Compound & Space group & System & Method & Remark & Result \\
\hline
BaCaS2 & P4/mmm & interstitial S, in the growth that favours it most & ML-r2SCAN with HSE06 band edges & further charges may be stable & formation energy with Fermi level in mid gap 1.07 eV \\
ordered Mg$_{0.5}$Zn$_{0.5}$As & Pca2$_{1}$ & As$_\text{Zn}$ defect, Δμ at the growth limit of lowest defect ΔH$_{f}$ & ML-r2SCAN+rVV10 with HSE06 band edges & further charges may be stable & formation energy with Fermi level in mid gap 1.57 eV \\
MgNb$_{2}$O$_{6}$ (magnesium niobate) & P4$_{2}$/mnm & V$_\text{Mg}$ defect & an ML model of the study of a defect (r2SCAN, against HSE06's band edges) & further charges may be stable & defect's formation energy in mid-gap, under the growth that favours it 1.48 eV \\
YGa$_{3}$SF$_{10}$ & P1 & V$_\text{Y}$ defect, Δμ at the growth limit of lowest defect ΔH$_{f}$ & ML-r2SCAN with HSE06 band edges & further charges may be stable & formation energy with Fermi level in mid gap 2.92 eV \\
BaGa$_{2}$As$_{2}$ & Pnma & Al$_\text{Ga}$ defect, Δμ at the growth limit of lowest defect ΔH$_{f}$ & ML-r2SCAN with HSE06 band edges & further charges may be stable & formation energy with Fermi level in mid gap 0.03 eV \\
Ba$_{30}$Te$_{2}$Se$_{3}$O$_{25}$ & C2/m & Se$_\text{O}$ defect, Δμ at the growth limit of lowest defect ΔH$_{f}$ & ML-r2SCAN+rVV10 with HSE06 band edges & further charges may be stable & formation energy with Fermi level in mid gap 1.59 eV \\
ZnSnBr$_{6}$ & R-3 & Mg$_\text{Zn}$ defect, Δμ at the growth limit of lowest defect ΔH$_{f}$ & ML-r2SCAN with HSE06 band edges & further charges may be stable & formation energy with Fermi level in mid gap -0.09 eV \\
Sr3Ga4W2O15 & I41/a & W on Sr's site, in the growth that favours it most & ML-r2SCAN with HSE06 band edges & further charges may be stable & formation energy with Fermi level in mid gap 0.34 eV \\